# Machine-learning estimates for possibly hypothetical materials (not calculations)

Formula, Theory, Remark, Ideal work of separation (W_sep) [J m-2]
tungsten carbide-structured molybdenum monocarbide (10−10) with an aluminum(111) overlayer, ML-r2SCAN+rVV10, this method failed a lab check, 3.6
bixbyite-structured yttrium oxide (110) with an aluminum(001) overlayer, ML-r2SCAN+rVV10, this method failed a lab check, 1.3
Re(0001) on MgTiO3(10−14) (ilmenite structure), ML-r2SCAN+rVV10, this method failed a lab check, 1.4
CuAl2-structured ditantalum boride (101) with a palladium(001) overlayer, ML-r2SCAN+rVV10, this method failed a lab check, 5.2
anti-CdI2-structured tantalum hemicarbide (0001) with a CuAu(101) overlayer, ML-r2SCAN+rVV10, this method failed a lab check, 4.2
Co(0001) on IrO2(100) (rutile structure), ML-r2SCAN+rVV10, this method failed a lab check, 3.3
SrO-terminated cubic perovskite-structured strontium titanate (001) with a hafnium(0001) overlayer, ML-r2SCAN+rVV10, this method failed a lab check, 1.6
rutile-structured iridium oxide (100) with an antimony(0001) overlayer, ML-r2SCAN+rVV10, this method failed a lab check, 1.6
orthorhombic perovskite-structured lanthanum gallate (010) with a niobium(110) overlayer, ML-r2SCAN+rVV10, this method failed a lab check, 3.2
B-terminated CuAl2-structured ditantalum boride (001) with a rhenium(0001) overlayer, ML-r2SCAN+rVV10, this method failed a lab check, 5.4
carbon(001) (diamond type) with a Cu3Au(111) overlayer, ML-r2SCAN+rVV10, this method failed a lab check, 2.7
NiAl(110) on YVO4(100) (zircon structure), ML-r2SCAN+rVV10, this method failed a lab check, 0.7